Estimated by a model fitted to DFT

cubic TaC (100) on tetragonal NiSi₃P₄ (100) / ML-r2SCAN+rVV10 (remark: this method failed a lab check: work of separation) / ideal work of separation: 1.15 J/m^2
tetragonal Sn (110) on cubic LaZn (110) / ML-r2SCAN+rVV10 / ideal work of separation: 2.11 J/m^2
cubic BaNbO₃ (100) on orthorhombic PtGe₂ (101) / ML-r2SCAN+rVV10 / ideal work of separation: 1.56 J/m^2
W (110)/LaB₆ (111) (calcium hexaboride type) / ML-r2SCAN+rVV10 (remark: this method has passed no lab check, and failed one on pairs that react) / ideal work of separation: 3.39 J/m^2
tetragonal NbRu (111) on cubic SrTl (110) / ML-r2SCAN+rVV10 / ideal work of separation: 2.56 J/m^2
Fm-3m ThO2(110) on Fm-3m SrS(100) / ML-r2SCAN+rVV10 / ideal work of separation: 0.58 J/m^2
cubic VTc (100) on hexagonal Mg (101̄0) / ML-r2SCAN+rVV10 / ideal work of separation: 3.11 J/m^2
cubic TiRe (100) on cubic RuSe₂ (100) / ML-r2SCAN+rVV10 (remark: this method failed a lab check: work of separation) / ideal work of separation: 3.14 J/m^2
Cu (111)/B-terminated Ta₂B (001) (CuAl2 type) / ML-r2SCAN+rVV10 (remark: this method has passed no lab check, and failed one on pairs that react) / ideal work of separation: 3.68 J/m^2
monoclinic Co₂Al₉ (001) on cubic Al (100) / ML-r2SCAN+rVV10 / ideal work of separation: 3.18 J/m^2
cubic Ge (100) on cubic CaSe (100) / ML-r2SCAN+rVV10 / ideal work of separation: 0.87 J/m^2
tetragonal Cu₂CdSiTe₄ (001) on orthorhombic Ba₃P₄ (100) / ML-r2SCAN+rVV10 / ideal work of separation: 0.69 J/m^2
cubic CaS (100) on tetragonal CdSiAs₂ (110) / ML-r2SCAN+rVV10 / ideal work of separation: 0.53 J/m^2
cubic CoSi (110) on cubic LuIr₂ (110) / ML-r2SCAN+rVV10 / ideal work of separation: 4.11 J/m^2
Pnma SrHfO3(010) on P4/nmm PbBrF(001) / ML-r2SCAN+rVV10 / ideal work of separation: 0.54 J/m^2
orthorhombic BaTiO₃ (100) on orthorhombic Sb₂Se₃ (101) / ML-r2SCAN+rVV10 / ideal work of separation: 0.49 J/m^2